Formula & Symmetry & Functional & Im ε_inter at ħω = 1 eV \\
\hline
orthorhombic TlPb₆Al₂ & Imma & ML-r2SCAN meta-GGA & 65 \\
trigonal RhPdIn₂Ca₄ & P3̄m1 & ML-r2SCAN meta-GGA & 19 \\
LaPd4Ga3 & P3m1 & ML-r2SCAN meta-GGA & 34 \\
trigonal Hf₂CaBaAs₄ & P3m1 & ML-r2SCAN+rVV10 & 9 \\
hexagonal Zn₉Ni₆YCa₂ & P6/mmm & ML-r2SCAN meta-GGA & 27 \\
orthorhombic Sn₄Zr₂Ba & Immm & ML-r2SCAN meta-GGA & 24 \\
monoclinic Tc₃Zn₂Ti₄KAs₄ & Pm & ML-r2SCAN meta-GGA & 21 \\
orthorhombic Pt₄YAs & Fmm2 & ML-r2SCAN meta-GGA & 38 \\
rhombohedral GaReMgBa & R3m & ML-r2SCAN meta-GGA & 25 \\
cubic Co₂Mg₃Ge & Fd3̄m & ML-r2SCAN meta-GGA & 38 \\
Hf42CoNi7Pd7 & Pmm2 & ML-r2SCAN meta-GGA & 43 \\
Mg2Ag3In2 & C2/m & ML-r2SCAN meta-GGA & 35 \\
orthorhombic Sc₂TeB₆ & Pbam & ML-r2SCAN meta-GGA & 21 \\
orthorhombic Cu₃Zn₂AlNb₂MnB₃ & Pmmm & ML-r2SCAN meta-GGA & 32 \\
tetragonal Au₂Pd₄ScHf & P4/mmm & ML-r2SCAN meta-GGA & 17 \\
orthorhombic Ir₄Sc₅Y₁₅Ca₆C₁₈ & Cmmm & ML-r2SCAN meta-GGA & 15 \\
rhombohedral Au₂BaP₂ & R3̄m & ML-r2SCAN meta-GGA & 16 \\
tetragonal In₆NaSe₈ & I4̄m2 & ML-r2SCAN meta-GGA & 2.0 \\
orthorhombic Ga₂Fe₉Sr₃ & Immm & ML-r2SCAN meta-GGA & 31 \\
monoclinic Zr₂RhTe₄ & C2/m & ML-r2SCAN+rVV10 & 25 \\
orthorhombic MoNi₆Tc₁₀VZr₆ & Cmmm & ML-r2SCAN meta-GGA & 54 \\
Cu5Sn4Sb2Pd5 & P-4m2 & ML-r2SCAN meta-GGA & 36 \\
tetragonal TaCuPt₂Ca & P4/nmm & ML-r2SCAN meta-GGA & 28 \\
Ti4NiAg4Pt & R3 & ML-r2SCAN meta-GGA & 43 \\
tetragonal Mo₃MnTi₉C₆ & P4mm & ML-r2SCAN meta-GGA & 36 \\
Ru3AlSi & P21/m & ML-r2SCAN meta-GGA & 34 \\
tetragonal CuCaSi₃ & I4mm & ML-r2SCAN meta-GGA & 20 \\
Ca4YSn5 & P4/mmm & ML-r2SCAN meta-GGA & 25 \\
SrSb2As & P4mm & ML-r2SCAN+rVV10 & 10 \\
orthorhombic AlZn₂Ti₂ & Cmmm & ML-r2SCAN meta-GGA & 37 \\
cubic PtZnMn₄Zr₂C₂ & Fm3̄m & ML-r2SCAN meta-GGA & 34 \\
La2Zr4Al3C3 & C2/m & ML-r2SCAN meta-GGA & 28 \\